Estimates, from a fitted model

For each compound: ML-estimated refractive index; ML-estimated band-gap energy [electron volts]; ML-estimated modulus of elasticity [GPa]
Tm₂V₄GeS₁₁ = 3.0, 0.70, 94
BaNa₂GeO₄ = 1.7, 4.9, 80
Li₃V₀.₇₅Ti₀.₂₅F₆ = 1.5, 3.3, 78
Al₄Sb₆Te₆S₉ = 3.4, 1.2, 32.3
Li₂CaS₂O₈ = 1.5, 8.1, 61
K4WO5 = 1.7, 3.8, 51
Na4H2S2O9 = 1.5, 6.7, 44.3
InBr₅O₁₄ = 1.8, 4.3, 34.8
Rb₆Bi₃H₁₉Pd₂ = 2.2, 2.2, 21.1
Rb₂PbBr₆ = 2.0, 2.2, 15.4
BaCd3GeAs4 = 3.7, 0.72, 62
Bi₀.₃KLu₀.₇O₆Zr₂ = 2.1, 4.0, 185
K2Rb2BeAlF9 = 1.4, 9.5, 45.9
Ba₁₃Ir₆Se₂₀S₂ = 2.8, 0.79, 56
Pb₀.₆₈Cd₀.₃₂F₂ (space group #225) = 1.7, 5.4, 61
Li₄BrN = 2.0, 2.7, 72
Sr3SnO4Cl2 = 1.8, 4.0, 92
KCr(SiO₃)₂ = 1.7, 3.5, 154
Sn₀.₈₁Al₀.₁₉O₂ = 2.0, 4.2, 267
Sr₅As₃BrO₁₂ = 1.7, 5.0, 88
Rb2Co2WS3O15 = 1.7, 3.1, 60
Ba₂TiIr₂O₈ = 2.2, 0.41, 123
ErTmSI4 = 2.2, 2.9, 27.5
Ni(NH3)2Cl2 = 1.7, 3.6, 36.8